* amorphous SiO2/HfO2 stack with an oxide layer whose cations are 75% barium and 25% phosphorus: ML-DFT-r2SCAN (remark: a learned potential made the glass; this method failed a lab check; the HfO2 is largely crystalline) shift in threshold voltage -1.179 V
* As14Ge20Se66 glass: ML-r2SCAN with HSE06's shift (remark: a learned potential made the glass; this method failed a lab check) predicted band gap energy by the Tauc method 1.71 eV
* Mn2Cu3PbW2O12 [P3m1]: ML-PBEsol+U static relative permittivity 47.7
* indium tin selenide In4SnSe8 [R3m, rhombohedral]: ML-GW (G0W0 from HSE06) predicted E_gap 0.78 eV